Machine-learning estimates for possibly hypothetical materials (not simulated directly).

Zr6RhTe2 (P-62m) | ML-r2SCAN meta-GGA | bulk modulus K 123 GPa